Machine-learning estimates.

Crystal; Symmetry; Method; Static index of refraction (electronic only)
orthorhombic Ba6 Ca7 H26; No. 38; ML-r2SCAN shifted to the HSE06 gap; 1.9